ML-r2SCAN with HSE06's shift predicts that a-Ti0.91Ba0.09Ox (remark: a learned potential made the glass; this method failed a lab check) has an estimated Tauc optical gap of 4.1 eV.
ML-r2SCAN+rVV10 with HSE06 band edges gives the orthorhombic PdSi(101)/orthorhombic CaB2O4(101) interface (remark: this method failed a lab check) an electron Schottky barrier of 2.9 eV.